Values estimated by a neural network for materials that may not exist:

ML-r2SCAN gives InPdAu₂B (space group Immm) a CIELAB lightness of 82. ML-r2SCAN gives Ga₆MgNi (space group Cmmm) a CIELAB lightness of 89. ML-r2SCAN gives MgBa₂S (space group Cmcm) a CIELAB lightness of 65. ML-r2SCAN+rVV10 gives IrSr₂AsN (space group P4/mmm) a CIELAB lightness of 72. ML-r2SCAN predicts that In₂RhMg₂ (space group P4/mbm) has a CIELAB lightness of 82. ML-r2SCAN gives ordered ScAl₀.₅In₀.₂₅Ga₀.₂₅ (space group R3̄m) a CIELAB lightness of 81. ML-r2SCAN predicts that SiPd₃PtRh₃S₁₂ (space group I4/mmm) has a CIELAB lightness of 72. ML-r2SCAN predicts that InMg₁₁Y (space group C2/m) has a CIELAB lightness of 91. ML-r2SCAN gives ScPdAuDy (space group F-43m) a CIELAB lightness of 72. ML-r2SCAN gives Sn₂Ga₂Ti (space group Amm2) a CIELAB lightness of 84. ML-r2SCAN gives Au2CuC (space group P63/mmc) a CIELAB lightness of 77. ML-r2SCAN predicts that Ga₅Al₄Ca₂ (space group Fmmm) has a CIELAB lightness of 86.